Estimates, from a fitted model

Table. ML-estimated static dielectric constant.
Cd0.98Fe0.02As2 | 17.8
BaLu2O4 | 18.0
Sr2GdTaS6 | 28.9
Ba2O4C | 11.7
Na2Ca0.97Mg0.03Ta4O12 | 42.1
Ca4V6FeAgO21 | 13.2
NLaO3 | 10.7
Gd2MgGeO6 | 17.7
LuCrS0.9Se2.1 | 15.8
BaFe2NiO5 | 15.1
Ca3CoSi0.6Se3.4O12 | 8.5
Ba2NiGe2O7 | 9.0
K3SrPCO7 | 7.4
P2S3 | 7.4
CaBrI | 6.6
AlSe4Cl5 | 5.4